formula	space group	functional	result
wurtzite-derived Zn2PN3	-	ML-r²SCAN	orientation-averaged linear expansion coefficient α(300 K) 5.0 ppm/°C
CaYAgGe	No. 216	ML-r²SCAN	orientation-averaged linear expansion coefficient α(300 K) 18.0 ppm/°C
rutile RhO2	-	ML-r²SCAN	orientation-averaged linear expansion coefficient α(300 K) 4.0 ppm/°C
Ca2Ir2Sn2Ge	No. 12	ML-r²SCAN, quasi-harmonic to first order	r²SCAN orientation-averaged coefficient of linear thermal expansion at 300 K 11.5 ppm/°C
CdAlAsS	P3m1	ML-r²SCAN+rVV10, quasi-harmonic to first order	r²SCAN orientation-averaged coefficient of linear thermal expansion at 300 K 4.6 ppm/°C
Cu2HfS3	No. 159	ML-r²SCAN, quasi-harmonic to first order	r²SCAN orientation-averaged coefficient of linear thermal expansion at 300 K 12.1 ppm/°C
Dy3SeS	No. 74	ML-r²SCAN, quasi-harmonic to first order	r²SCAN orientation-averaged coefficient of linear thermal expansion at 300 K 10.8 ppm/°C
La7VCu3Sn13Ir4	P2221	ML-r²SCAN, quasi-harmonic to first order	r²SCAN orientation-averaged coefficient of linear thermal expansion at 300 K 11.6 ppm/°C
Co2CrPd	No. 225	ML-r²SCAN	orientation-averaged linear expansion coefficient α(300 K) 13.2 ppm/°C
Sr4TlInI14	Ama2	ML-r²SCAN+rVV10, quasi-harmonic to first order	r²SCAN orientation-averaged coefficient of linear thermal expansion at 300 K 23.8 ppm/°C
Cr2N	No. 60	ML-r²SCAN	orientation-averaged linear expansion coefficient α(300 K) 9.0 ppm/°C
Ga8SbP7	F-43m	ML-r²SCAN	orientation-averaged linear expansion coefficient α(300 K) 5.9 ppm/°C
Ru5Al4Ge	No. 178	ML-r²SCAN, quasi-harmonic to first order	r²SCAN orientation-averaged coefficient of linear thermal expansion at 300 K 7.9 ppm/°C
BaAl2O4	No. 62	ML-r²SCAN, quasi-harmonic to first order	r²SCAN orientation-averaged coefficient of linear thermal expansion at 300 K 9.9 ppm/°C
Mg4Ga2Ag9Sn4	No. 82	ML-r²SCAN, quasi-harmonic to first order	r²SCAN orientation-averaged coefficient of linear thermal expansion at 300 K 20.1 ppm/°C
Y3Hf2CrCoB9	C2/m	ML-r²SCAN	orientation-averaged linear expansion coefficient α(300 K) 6.7 ppm/°C
La8CoNi2	No. 12	ML-r²SCAN, quasi-harmonic to first order	r²SCAN orientation-averaged coefficient of linear thermal expansion at 300 K 10.5 ppm/°C
Pt6ZnIn	No. 123	ML-r²SCAN, quasi-harmonic to first order	r²SCAN orientation-averaged coefficient of linear thermal expansion at 300 K 11.1 ppm/°C
Al4As3P	No. 215	ML-r²SCAN	orientation-averaged linear expansion coefficient α(300 K) 4.1 ppm/°C
Ac12MoWO24	No. 148	ML-r²SCAN, quasi-harmonic to first order	r²SCAN orientation-averaged coefficient of linear thermal expansion at 300 K 8.8 ppm/°C
CoSe	No. 194	ML-r²SCAN, quasi-harmonic to first order	r²SCAN orientation-averaged coefficient of linear thermal expansion at 300 K 16.8 ppm/°C
TiSn2O6	No. 136	ML-r²SCAN, quasi-harmonic to first order	r²SCAN orientation-averaged coefficient of linear thermal expansion at 300 K 4.3 ppm/°C
CsHf3N4	No. 166	ML-r²SCAN, quasi-harmonic to first order	r²SCAN orientation-averaged coefficient of linear thermal expansion at 300 K 8.8 ppm/°C
Hf6PtC4	No. 12	ML-r²SCAN, quasi-harmonic to first order	r²SCAN orientation-averaged coefficient of linear thermal expansion at 300 K 5.9 ppm/°C
Y2Mg	No. 62	ML-r²SCAN	orientation-averaged linear expansion coefficient α(300 K) 11.9 ppm/°C
Be2GeO4	No. 82	ML-r²SCAN, quasi-harmonic to first order	r²SCAN orientation-averaged coefficient of linear thermal expansion at 300 K 4.1 ppm/°C
ThMn3	No. 225	ML-r²SCAN	orientation-averaged linear expansion coefficient α(300 K) 16.8 ppm/°C
Zr3Re2Ga	No. 164	ML-r²SCAN	orientation-averaged linear expansion coefficient α(300 K) 6.8 ppm/°C
Ba4Sr2Ti7Si14O48	No. 148	ML-r²SCAN, quasi-harmonic to first order	r²SCAN orientation-averaged coefficient of linear thermal expansion at 300 K 5.4 ppm/°C
Dy5Se7	No. 12	ML-r²SCAN, quasi-harmonic to first order	r²SCAN orientation-averaged coefficient of linear thermal expansion at 300 K 11.9 ppm/°C
La2YInN	No. 123	ML-r²SCAN, quasi-harmonic to first order	r²SCAN orientation-averaged coefficient of linear thermal expansion at 300 K 8.9 ppm/°C
Sr2NiRh	No. 160	ML-r²SCAN, quasi-harmonic to first order	r²SCAN orientation-averaged coefficient of linear thermal expansion at 300 K 13.8 ppm/°C